Compound; Space group; Case; Functional; Result
rhombohedral As3 Rb1 Sr7 Te3; R3; -; ML-DFT-HSE06; predicted E_gap with SO coupling 2.01 eV
rhombohedral Bi1 Cu1 O3; R3; temperature: 300 K; ML-DFT-r2SCAN; median group velocity vg of the heat carriers 2.22 km s⁻¹